# Values estimated by a neural network for real and hypothetical materials

tetragonal Sr2TiO3F2 (P4/nmm, #129), boron-on-oxygen substitution by ML-DD-RSH-CAM (remark: further charges may be stable) → acceptor ionization energy (0/−1) 4.6 eV